{"compound": "ReCu₂Br₆", "space_group": "P3̄", "method": "ML-r2SCAN+rVV10", "shear modulus [GPa]": 9.1}
{"compound": "Co₂CuAsPbO₇", "space_group": "C2/c", "method": "ML-r2SCAN+U", "estimated Eg [eV]": 1.27}
{"compound": "Sc7CrV8O32", "space_group": "C2", "method": "ML-hybrid DFT (HSE06)", "estimated Eg [eV]": 3.38}
{"compound": "P3̄m1 MgO₂H₂(0001) with a Pm3̄m SrMg(110) overlayer", "method": "ML-r2SCAN+rVV10 with HSE06 band edges", "remark": "this method failed a lab check", "n-type Schottky barrier [eV]": 1.32}
{"compound": "Sc₂As", "space_group": "I4/mmm", "system": "(001) face", "method": "ML-RPBE", "RPBE adsorption energy of H [eV]": -0.09}
{"compound": "P4̄m2 InGaSb₂(001) [zincblende (100)]/Pnna GeAsSe(001)", "method": "ML-r2SCAN+rVV10 with HSE06 band edges", "Ev(InGaSb₂) - Ev(GeAsSe) [eV]": 1.92}
{"compound": "amorphous Ge65Sb15Te15Se5", "method": "ML-r2SCAN+rVV10", "remark": "a learned potential made the glass", "mass per unit volume [g cm⁻³]": 5.46}
{"compound": "Al₂InAs₃", "space_group": "Cc", "method": "ML-DD-RSH-CAM with spin-orbit coupling", "estimated Eg [eV]": 2.06}
{"compound": "AlBa₂O₃F", "space_group": "P4/nmm", "system": "(001) face", "method": "ML-DFT (r2SCAN)", "ionization potential (IP) [eV]": 3.01}
{"compound": "Ag6GaSn", "space_group": "P4/mmm", "system": "(100) surface", "method": "ML-DFT (r2SCAN)", "γ_surf [J/m^2]": 0.80}
{"compound": "Sr4AsBr5", "space_group": "C2/m", "system": "at 300 K", "method": "ML-r2SCAN+rVV10", "phonon thermal conductivity of the isotopically pure crystal [W/mK]": 0.99}
{"compound": "SnMoOs₂", "space_group": "I4/mmm", "system": "(101) face", "method": "ML-DFT (r2SCAN)", "work function [eV]": 4.56}
{"compound": "BeTa gate on a-HfO₂, interfacial oxygen 4.5 nm⁻²", "method": "ML-DFT (r2SCAN)", "remark": "a learned potential made the glass", "work of separation W_sep without relaxation [J/m^2]": 3.35}
{"compound": "RuZn₃/ZnO(0001̄)", "method": "ML-r2SCAN with HSE06 band edges", "remark": "this method failed a lab check", "n-type Schottky barrier [eV]": 0.01}
{"compound": "Ir(111) on O-ended PtCoO2(0001) (delafossite structure)", "method": "ML-r2SCAN+rVV10", "remark": "this method failed a lab check", "interfacial work of separation [J/m^2]": 3.04}
{"compound": "C₁₀H₁₃NOS", "space_group": "P1̄", "method": "ML-r2SCAN+rVV10", "estimated Eg [eV]": 3.32}
{"compound": "Ca₈SrBa₇Se₂S₁₄", "space_group": "P2₁2₁2₁", "method": "ML-DFT (r2SCAN)", "effective mass of electrons [m0]": 0.53}
{"compound": "LiHf2S4", "space_group": "Fd-3m", "method": "ML-r2SCAN+D4", "incompressibility [GPa]": 68}
{"compound": "AgRhSe2", "space_group": "R-3m", "system": "(01-15) surface", "method": "an ML model of the study of adsorption in HSE06 (starting from r2SCAN's structures)", "HSE06-calculated hydrogen adsorption energy ΔE_H [eV]": -0.06}
{"compound": "Fm3̄m YN(100)/P6₃mc ZnO(101̄0)", "method": "ML-r2SCAN+rVV10 with HSE06 band edges", "Ev(YN) - Ev(ZnO) [eV]": 1.80}
{"compound": "MnFeHfN3", "space_group": "P63mc", "system": "(21-30) surface, from the bulk band edges", "method": "ML-hybrid DFT (HSE06)", "ionization potential (IP) [eV]": 4.50}
{"compound": "Sb₆Ge₂VS₁₄", "space_group": "P3", "method": "ML-DFT (r2SCAN)", "effective mass of electrons [m0]": 1.88}
{"compound": "crystalline Ti3Mo on amorphous ZrO2", "method": "ML-DFT (r2SCAN)", "remark": "a learned potential made the glass", "work of separation W_sep without relaxation [J/m^2]": 4.48}
{"compound": "TiBi₁₂O₂₀", "space_group": "I23", "method": "ML-hybrid DFT (HSE06)", "estimated Eg [eV]": 3.49}